Rough figures, taken from calculations and perturbed at random

- polar orthorhombic HfO2 [Pca21], single Sr atom replacing Hf and Ti at a site normally held by Hf on neighbouring sites: approximate HSE06 binding energy (Fermi level at the conduction band's bottom) -0.79 eV
- monoclinic ZrO2, Mg on Zr's site next to a vacancy of O: approximate HSE06 charge-neutral pair binding energy 6.7 eV
- θ-Al2O3, one H atom in an interstitial position directly beside interstitial H: approximate HSE06 binding energy of the 0 complex 1.56 eV
- hexagonal GaN, nearest-neighbor pair of the N vacancy and a C atom occupying a Ga site: approximate HSE06 (remark: C_Ga–v_N can rearrange into a lower defect) binding energy for C_Ga(+1) + v_N(+3) → C_Ga–v_N(+4) 0.87 eV